Wherever a method is named below, the value is a machine-learned estimate of what it would give, not a calculation or measurement. Some random noise has been added.

When the Cr interstitial at the interface that Si(001) forms with Cu (fcc) (remark: an idealized interface) is treated with surrogate r2SCAN, the interfacial segregation energy is -1.5 eV.
As for C at a site normally held by Si at the Si(001) face beneath a layer of CuAl2 (remark: an idealized interface), the solute segregation energy (energy with the dopant at its preferred interface site less that with it in the semiconductor) with surrogate r2SCAN comes out at -0.63 eV.
The predicted dopant segregation energy for Zn occupying one Si site at the boundary between Si(110) and a film of WNi4 (remark: an idealized interface), using surrogate r2SCAN, is about -1.37 eV.
For TiPdGe on Si(001) with S on a host lattice site at the interface (remark: an idealized interface), the interface segregation energy (lowest-energy interface site minus semiconductor bulk site) expected from surrogate r2SCAN is -2.3 eV.
Using surrogate r2SCAN, we find that the segregation energy (best interface site versus semiconductor bulk, negative values favour pile-up) for a substitutional N atom at the boundary between Si(111) and a film of Ag3Sb (relaxed from COD 1510041) (remark: an idealized interface) is about -1.90 eV.
If surrogate r2SCAN is used for Te at a site normally held by Si at the interface between TaNi2 and Si(111) (remark: an idealized interface), the resulting segregation energy (best interface site versus semiconductor bulk, negative values favour pile-up) is -2.12 eV.
The table lists the surrogate r2SCAN best-site segregation energy (interface minus semiconductor interior) for substitutional In at the interface between PdIn and SiGe(001) (remark: an idealized interface) as -1.5 eV.
For the segregation energy per dopant atom for the Sb-on-Si substitution at the interface of Si(001) with an overlayer of Be5Au (relaxed from COD 1510596) (remark: an idealized interface), the surrogate r2SCAN value is -0.9 eV.
As for the LaCu2 (relaxed from COD 1524225)/Si(111) interface with a substitutional S atom (remark: an idealized interface), the best-site segregation energy with surrogate r2SCAN comes out at -2.29 eV.
Surrogate r2SCAN bulk-to-interface transfer energy (dopant energy at the best interface site minus that in the semiconductor) for S on the Ge sublattice at the plane of contact between CaSi and Ge(110) (remark: an idealized interface): -2.3 eV.
For a system consisting of the W interstitial at the boundary between Si(111) and a film of Pt2Ge (remark: an idealized interface), the surrogate r2SCAN dopant segregation energy (positive if the dopant prefers the semiconductor interior to every interface site) is -2.0 eV.
With the surrogate r2SCAN functional, the segregation energy for a single N interstitial at the interface of amorphous Mg0.8Al0.2O1.1 on Si(001) (remark: an idealized interface; a learned potential made the glass) works out to about -1.32 eV.
The surrogate r2SCAN number for the best-site segregation energy (interface minus semiconductor interior) of the Zr interstitial at the interface that Ge(001) forms with ZrNi3 (relaxed from COD 1523228) (remark: an idealized interface) is -2.8 eV.
The surrogate r2SCAN value of the interfacial segregation energy for the S_Si substitutional defect at an interface site in the Pd2B/Si(001) stack (remark: an idealized interface) is -2.0 eV.
Property: interfacial segregation energy; system: a single Hf interstitial at the junction of Hf5Ge3 and Si(001) (remark: an idealized interface); surrogate r2SCAN value: -3.4 eV.
Here the segregation energy (final minus initial energy as the dopant leaves the semiconductor interior for the best interface site) for substitutional S on the Si site at the Si(001) face beneath a layer of Sr (remark: an idealized interface) is given by surrogate r2SCAN as -3.0 eV.
The surrogate r2SCAN result for the dopant segregation energy of substitutional Si on the Ge site placed at the Hf5Si3-on-Ge(001) interface (remark: an idealized interface) is about 0.1 eV.
